Machine-learning estimates, not calculations

ZnTe (space group F-43m), Be on Zn's site next to interstitial vanadium (V, which isn't a vacancy); ML-predicted hybrid DFT (HSE06) (remark: shallow levels aren't counted); acceptor level (-1/0) above E_v: 2.2 eV